Estimates for ideal, clean interfaces

Q: What does ML-estimated r²SCAN+rVV10 give for Pnma BaCeO3(010) on Pm-3m PbTiO3(100)?
A: The work of separation is 1.52 J/m².